A fitted model's guesses for materials that may not exist:

We ran ML-r2SCAN+rVV10 with HSE06 band edges on Ge(100) with a Tm2O2S(01-11) overlayer (remark: 4f levels left out) and found that its valence band lineup (Tm2O2S measured from Ge) is -2.64 eV. We ran ML-r2SCAN+rVV10 with HSE06 band edges on InP(111)B with an InSiTe3(0001) overlayer and found that its valence band lineup (InSiTe3 measured from InP) is -0.53 eV. We ran ML-r2SCAN+rVV10 with HSE06 band edges on BaMg2Bi2(0001) with a PbS(100) overlayer and found that its valence band lineup (PbS measured from BaMg2Bi2) is -0.86 eV. We ran ML-r2SCAN+rVV10 with HSE06 band edges on Pmn21 Ag3PS4(010) on P4/ncc Sr3SiO5(101) and found that its valence band lineup (Ag3PS4 measured from Sr3SiO5) is 1.04 eV. We ran ML-r2SCAN+rVV10 with HSE06 band edges on P63/mmc MoSe2(0001) on I4/mmm Ca4P2O(001) and found that its valence band lineup (MoSe2 measured from Ca4P2O) is -0.53 eV. When NaBr(100) with a La2Sn2O7(100) overlayer is calculated with ML-r2SCAN+rVV10 with HSE06 band edges, the valence band lineup (La2Sn2O7 measured from NaBr) is 0.19 eV. We ran ML-r2SCAN+rVV10 with HSE06 band edges on CaNb2O4(100) with a RbCl(100) overlayer and found that its valence band lineup (RbCl measured from CaNb2O4) is -4.87 eV. We ran ML-r2SCAN+rVV10 with HSE06 band edges on MoO3(100) with an As2O5(100) overlayer and found that its valence band lineup (As2O5 measured from MoO3) is 0.12 eV.